About these data: all values are estimated by a machine-learned model of the named method and are neither calculated nor measured. Some random noise has been added.

With the ML-predicted HSE06 functional, the pair dissociation energy (energy needed to split the neutral pair into isolated neutral defects) for a single Ta interstitial and a single Ru atom replacing Zn side by side in ZnO (P63mc) works out to 3.42 eV.
[ML-predicted HSE06] The binding energy (energy released when two neutral defects form a neutral pair) for the 1NN complex of a single La atom replacing Mo with one Fe atom adsorbed on the sheet in monolayer MoS2 is 2.38 eV.
The ML-predicted HSE06 result for the pair binding energy (neutral charge states, negative if unbound) of a single Na adatom immediately neighbouring As at a site normally held by Se in monolayer MoSe2 is 2.0 eV.
Checked the ML-predicted HSE06 binding energy (separated minus paired, all defects neutral) for a defect pair in θ-Al2O3 with one Hf atom in an interstitial position next to Cl substituting for O and got about -1.78 eV.
